Estimates, from a fitted model

Bear in mind that CsHgSbSBr4 has an ML-estimated band gap E_g of 2.69 electron-volts.
Bear in mind that CaPbO₀.₂₇S₂.₇₃ has an ML-estimated band gap E_g of 1.86 electron-volts.
Bear in mind that NdOI has an ML-estimated band gap E_g of 4.04 electron-volts.
Bear in mind that LuNa₅Se₂O₈ has an ML-estimated band gap E_g of 4.47 electron-volts.
Bear in mind that WS₁.₉₆Se₀.₀₄ has an ML-estimated band gap E_g of 2.28 electron-volts.
Bear in mind that Be₀.₄Zn₀.₆Te has an ML-estimated band gap E_g of 2.73 electron-volts.
Bear in mind that Pb2FIO2 (P4/nmm) has an ML-estimated band gap E_g of 3.28 electron-volts.
Bear in mind that TbAsTiO₆ (P3̄1c) has an ML-estimated band gap E_g of 4.68 electron-volts.
Bear in mind that ZnNa₂Si₂S₆ (Cc) has an ML-estimated band gap E_g of 3.57 electron-volts.
Bear in mind that AsBiTe₃ has an ML-estimated band gap E_g of 0.06 electron-volts.
Bear in mind that SmCsC₂O₆ has an ML-estimated band gap E_g of 4.13 electron-volts.
Bear in mind that Rb₄SnBa₃I₁₂ has an ML-estimated band gap E_g of 2.82 electron-volts.
Bear in mind that Tl₂In₀.₉Al₀.₁GaTe₄ (I4/mcm) has an ML-estimated band gap E_g of 1.29 electron-volts.
Bear in mind that Na₂GeTe₀.₇S₀.₃O₆ has an ML-estimated band gap E_g of 4.01 electron-volts.
Bear in mind that LaTlS₃ has an ML-estimated band gap E_g of 2.04 electron-volts.
Bear in mind that K0.85Rb0.15PH2O4 has an ML-estimated band gap E_g of 6.64 electron-volts.